Calculated results with some random noise added

rutile stannic oxide, migration of the manganese interstitial, charge state +2, unpaired electrons: 5 | approximate DFT-r2SCAN | migration barrier (along [0 0 1]): 0.27 eV